Rough figures, taken from calculations and perturbed at random

- cubic GaAs, nitrogen atom occupying an arsenic lattice site adjacent to a missing arsenic atom: approximate HSE (remark: N_As–v_As(-3) can rearrange into a lower defect; N_As–v_As can rearrange into a lower defect; at or just beyond a band edge in HSE06) transition level ε(−1/−3) measured from the VBM 1.13 eV
- bixbyite Y₂O₃, nitrogen atom occupying an oxygen lattice site adjacent to a nitrogen atom occupying an oxygen lattice site: approximate HSE pairing energy for N_O[0] + N_O[+2] ⇌ (N_O–N_O)[+2] (positive = bound) 4.26 eV
- alpha-quartz GeO2 (P3121), N on O's site next to interstitial H: approximate HSE pairing energy for N_O[−1] + Hᵢ[+1] ⇌ (N_O–Hᵢ)[0] (positive = bound) 2.39 eV
- wurtzite GaN, Sbᵢ diffusion, q = -1: approximate HSE (remark: In r2SCAN a form with the displaced host atom further from the guest, or the host further rearranged, lies up to 0.3 eV below the lowest compact form) barrier to migration along the (0 0 1) plane 2.26 eV
- monoclinic ZrO₂, silicon atom occupying a zirconium lattice site adjacent to a titanium atom occupying a zirconium lattice site: approximate HSE (remark: the host may rearrange around Si_Zr–Ti_Zr(+3); the host may rearrange around Ti_Zr(+2)) pairing energy for Si_Zr[+1] + Ti_Zr[+2] ⇌ (Si_Zr–Ti_Zr)[+3] (positive = bound) 0.72 eV
- β-Ga2O3 (C2/m), In on Ga's site next to Li on Ga's site: approximate HSE transition level ε(0/−1) measured from the VBM 1.29 eV
- ordered crystalline InGaZnO₄, Hfᵢ diffusion, q = +4: approximate HSE (remark: In r2SCAN a form with the displaced host atom further from the guest, or the host further rearranged, lies up to 0.9 eV below the lowest compact form) migration barrier along [0 1 0] 0.8 eV
- monoclinic HfO₂, Bᵢ diffusion, q = +3: approximate r²SCAN migration barrier along [0 0 1] 0.39 eV
- wurtzite AlN (P63mc), B on Al's site next to Ca on Al's site: approximate HSE pairing energy for EF = Ev + Eg/2 (positive = bound) 0.45 eV
- alpha-Al₂O₃ (R-3c, rhombohedral), carbon atom occupying an aluminum lattice site adjacent to a lanthanum atom occupying an aluminum lattice site: approximate HSE (remark: C_Al–La_Al(-4) has rearranged away from the named sites; the host may rearrange around C_Al–La_Al(-4); C_Al–La_Al(-4) may not be converged; C_Al–La_Al(-5) can rearrange into a lower defect; C_Al–La_Al(-5) has rearranged away from the named sites; the host may rearrange around C_Al–La_Al(-5); C_Al–La_Al(-5) may not be converged) transition level ε(−4/−5) measured from the VBM 6.94 eV
- zinc blende ZnTe, Mgᵢ diffusion, q = +2: approximate HSE barrier to long-range migration in three dimensions 0.78 eV
- zinc blende BAs, vacancy-mediated indium diffusion on the boron sublattice, q = -3: approximate r²SCAN (remark: The r2SCAN search in 216 sites also met a path whose top is at only about 3.4 eV) barrier to long-range migration in three dimensions 3.99 eV
- 4H-SiC (P63mc), Ga on Si's site next to N on C's site: approximate HSE pairing energy for Ga_Si[−1] + N_C[+1] ⇌ (Ga_Si–N_C)[0] (positive = bound) 0.66 eV
- cubic GaP, oxygen atom occupying a phosphorus lattice site adjacent to a hydrogen interstitial defect: approximate HSE pairing energy for neutral defects (positive = bound) 2.72 eV
- ZrSiO₄ (I4₁/amd, tetragonal), aluminum atom occupying a silicon lattice site adjacent to a fluorine atom occupying an oxygen lattice site: approximate HSE (remark: the host may rearrange around F_O(-1)) pairing energy for Fermi level at the host's own trapped electron's level (positive = bound) -0.61 eV
- bixbyite In₂O₃ (Ia-3, cubic), carbon atom occupying an oxygen lattice site adjacent to a magnesium atom occupying an indium lattice site: approximate HSE (remark: C_O–Mg_In(+5) may not be converged; C_O(+6) may not be converged) pairing energy for C_O[+6] + Mg_In[−1] ⇌ (C_O–Mg_In)[+5] (positive = bound) 3.72 eV